compound & space group & method & theoretical maximum power conversion efficiency of a 0.5 μm thick solar cell from direct absorption [%] \\
\hline
HgGaAlGeAs4 & Pc & ML-r2SCAN shifted to the HSE06 gap & 27.8 \\
C12H32N2O9 & C2 & ML-r2SCAN+rVV10 shifted to the HSE06 gap & 0.0 \\
tetragonal Cr2La2SrO7 & I4/mmm, #139 & ML-r2SCAN+U shifted to the HSE06 gap & 0.0 \\
monoclinic SmTl2As2S7 & C2/c, #15 & ML-r2SCAN+rVV10 shifted to the HSE06 gap & 5.9 \\
monoclinic CdLi4Si2O7 & Cc, #9 & ML-r2SCAN+U shifted to the HSE06 gap & 0.0 \\
Tl2KLaF6 & P21/c & ML-r2SCAN shifted to the HSE06 gap & 0.0 \\
monoclinic VSeO4 & P21/c, #14 & ML-r2SCAN+U+rVV10 shifted to the HSE06 gap & 0.4 \\
orthorhombic VCl2Br & Amm2, #38 & ML-r2SCAN+U+rVV10 shifted to the HSE06 gap & 7.2 \\
tetragonal In2CaBa2O6 & I4/mmm, #139 & ML-r2SCAN shifted to the HSE06 gap & 2.7 \\
Y2HfSe5 & Cmcm & ML-r2SCAN+rVV10 shifted to the HSE06 gap & 9.3 \\
rhombohedral AgRb5As2 & R-3m, #166 & ML-r2SCAN+rVV10 shifted to the HSE06 gap & 16.7 \\
triclinic LaMnYS5 & P-1, #2 & ML-r2SCAN+U shifted to the HSE06 gap & 26.4 \\